Machine-learning estimates, not calculations

We ran ML-predicted HSE06 hybrid DFT on interstitial Na next to interstitial O in wurtzite GaN (space group P63mc) and found that its binding energy (positive if they attract) (Na_i(+1) + O_i(0) → Na_i–O_i(+1)) is 0.51 eV.
When the Fe_i–S_i pair in tungstenite (tungsten disulfide) (space group P63/mmc) is calculated with estimated HSE06 hybrid DFT, the binding energy (positive if they attract) (Fermi level at the valence band's top) is 0.66 eV.
When As interstitial migration in titanium dioxide (space group I41/amd) (anatase, singly negative) is calculated with ML-predicted HSE06 hybrid DFT, the migration barrier is 1.25 eV.
We ran ML-HSE06 hybrid DFT on the B_Hf–O_i pair in o-hafnium oxide (space group Pca21) and found that its binding energy (positive if they attract) (between neutral defects) is 1.36 eV.
When Br on Te's site next to Mg on Cd's site in zinc-blende CdTe (space group F-43m) is calculated with surrogate HSE06 hybrid DFT, the binding energy (positive if they attract) (between neutral defects) is 0.2 eV.
We ran surrogate HSE06 hybrid DFT on Zn on Ge's site next to interstitial Co in diamond-cubic Ge (space group Fd-3m) and found that its binding energy (positive if they attract) (between neutral defects) is 1.52 eV.
When interstitial Be next to interstitial Mn in monoclinic ZrO2 (space group P21/c) is calculated with estimated HSE06 hybrid DFT (remark: shallow levels aren't counted), the transition level above valence band (+3/+2) is 3.11 eV.
When Ti interstitial migration in zinc selenide (space group F-43m) (zinc-blende, doubly positive) is calculated with ML-r2SCAN meta-GGA, the migration barrier is 1.21 eV.
We ran surrogate HSE06 hybrid DFT on the N_P–Sn_In pair in ZB indium phosphide (remark: shallow levels aren't counted) and found that its transition level above valence band (0/-1) is 1.33 eV.
When Ge on Si's site next to Pt on Si's site in diamond cubic Si (space group Fd-3m) is calculated with surrogate HSE06 hybrid DFT (remark: shallow levels aren't counted), the transition level below conduction band (0/-1) is 0.21 eV.
We ran estimated HSE06 hybrid DFT on the Fe_B–Si_B pair in boron nitride (space group F-43m) (remark: shallow levels aren't counted) and found that its transition level above valence band (+1/0) is 3.1 eV.
When B on Hf's site next to C on O's site in HfZrO4 (space group Pc) (an ordered alloy) is calculated with ML-estimated HSE06 hybrid DFT (remark: shallow levels aren't counted), the transition level above valence band (+5/+3) is 2.44 eV.
We ran estimated HSE06 hybrid DFT on the As_C–Ge_C pair in zinc-blende silicon carbide (remark: shallow levels aren't counted) and found that its transition level above valence band (+2/+1) is 0.1 eV.
When Cr interstitial migration in SiGe (space group F-43m) (ordered zinc-blende, net charge 0) is calculated with estimated r2SCAN meta-GGA, the migration barrier is 0.8 eV.
We ran ML-HSE06 hybrid DFT on the Fe_i–H_i pair in 2H-molybdenum disulfide and found that its binding energy (positive if they attract) (Fermi level at the valence band's top) is -0.2 eV.
When a pair made of Te substituting for As and interstitial vanadium in cubic aluminum arsenide is calculated with ML-predicted HSE06 hybrid DFT, the binding energy (positive if they attract) (between neutral defects) is 0.35 eV.